Within ML-HSE06 with spin-orbit coupling where it matters, over all directions, Ru$_3$Ba$_8$Sb$_4$O$_{24}$ (space group P-3m1) (carriers: electrons) is found to have a mean electron effective mass of 4.1 m_e.

Within ML-r2SCAN+U, Ti4Mn4O13F3 (space group Pm) is found to have a mean electron effective mass of 2.39 m_e.

Within ML-DFT-r2SCAN, Ag7AsSe2S4 (space group P213) is found to have a mean electron effective mass of 0.231 m_e.

C4H8ClNO2S (space group P21/c) was studied in ML-r2SCAN+rVV10, where its mean electron effective mass equals 5.5 m_e.

bismuth manganese chromium oxide (BiMnCrO$_6$) (space group P4$_2$nm) was studied in ML-r2SCAN+U, where its mean electron effective mass equals 0.65 m_e.

Within ML-DFT-r2SCAN, silver copper cadmium fluoride (AgCuCdF$_6$) (space group Cm) is found to have a mean electron effective mass of 6.4 m_e.

Within ML-r2SCAN+U+rVV10, TlSrUBr6 (space group P-31c) is found to have a mean electron effective mass of 3.7 m_e.

Within ML-r2SCAN+rVV10, intermetallic Rb$_2$SrPbBi$_2$ (space group Pmc2$_1$) is found to have a mean electron effective mass of 0.227 m_e.

lanthanum thulium oxide (LaTmO$_3$) (space group P2$_1$3) was studied in ML-DFT-r2SCAN, where its mean electron effective mass equals 1.51 m_e.

Within ML-DFT-r2SCAN, Ba3SnSi2O8 (space group C2) is found to have a mean electron effective mass of 1.55 m_e.

Within ML-r2SCAN+rVV10, thallium neodymium selenide (TlNdSe$_2$) (space group R-3m) is found to have a mean electron effective mass of 0.81 m_e.

Fr$_5$SbO$_4$F$_2$ (space group Amm2) was studied in ML-DFT-r2SCAN, where its mean electron effective mass equals 0.39 m_e.

manganese titanium oxide (Mn$_5$TiO$_{12}$) (space group C2/m) was studied in ML-r2SCAN+U, where its mean electron effective mass equals 1.55 m_e.

Within ML-DFT-r2SCAN, rubidium thallium oxide (Rb$_2$Tl$_4$O$_7$) (space group P-31m) is found to have a mean electron effective mass of 0.193 m_e.

Within ML-r2SCAN+rVV10, Ag$_2$ScK$_2$ICl$_8$ (space group R3) is found to have a mean electron effective mass of 1.64 m_e.

rubidium lithium chloride (Rb$_2$Li$_2$Cl$_7$) (space group C2/m) was studied in ML-r2SCAN+U+rVV10, where its mean electron effective mass equals 6.0 m_e.

Within ML-DFT-r2SCAN, magnesium indium fluoride (MgInF$_5$) (space group P2$_1$2$_1$2$_1$) is found to have a mean electron effective mass of 0.57 m_e.

Within ML-r2SCAN+U, scandium tungsten oxide (Sc$_3$WO$_6$) (space group I4cm) is found to have a mean electron effective mass of 1.81 m_e.

rubidium tantalum sulfide (Rb$_6$Ta$_4$S$_{13}$) (space group P4/mmm) was studied in ML-DFT-r2SCAN, where its mean electron effective mass equals 0.92 m_e.

Fr2MgTe2 (space group I-4m2) was studied in ML-r2SCAN+rVV10, where its mean electron effective mass equals 0.229 m_e.

Within ML-DFT-r2SCAN, Sn$_3$ThHf$_3$Ba$_2$O$_{16}$ (space group P-1) is found to have a mean electron effective mass of 0.52 m_e.

Ga2UF6 (space group C2/m, #12) was studied in ML-r2SCAN+rVV10, where its mean electron effective mass equals 14.9 m_e.

sodium lithium actinium arsenide (NaLi$_2$AcAs$_2$) (space group C2/m) was studied in ML-r2SCAN+rVV10, where its mean electron effective mass equals 0.51 m_e.

Within ML-DFT-r2SCAN, Lu2GeO5 (space group Pmm2) is found to have a mean electron effective mass of 0.44 m_e.

Within ML-r2SCAN+rVV10, sodium lanthanum chromium oxide (NaLaCr$_2$O$_6$) (space group P2$_1$/c) is found to have a mean electron effective mass of 3.6 m_e.

indium gallium fluoride (InGa$_2$F$_9$) (space group P321) was studied in ML-DFT-r2SCAN, where its mean electron effective mass equals 0.53 m_e.

CsLiY2O4 (space group Cmcm) was studied in ML-DFT-r2SCAN, where its mean electron effective mass equals 0.75 m_e.

Ge2N3H (space group Cmc21) was studied in ML-r2SCAN+rVV10, where its mean electron effective mass equals 0.32 m_e.

rubidium manganese chloride (RbMnCl$_3$) (space group P6$_3$/mmc) was studied in ML-r2SCAN+U, where its mean electron effective mass equals 5.5 m_e.

Within ML-r2SCAN+rVV10, C12H14O4S3 (space group P-1) is found to have a mean electron effective mass of 5.8 m_e.

Within ML-DFT-r2SCAN, VCuLi2Se2S2 (space group Cmm2) is found to have a mean electron effective mass of 3.7 m_e.

Within ML-DFT-r2SCAN, sodium lead zinc oxide (Na$_2$PbZnO$_4$) (space group P2/m) is found to have a mean electron effective mass of 0.32 m_e.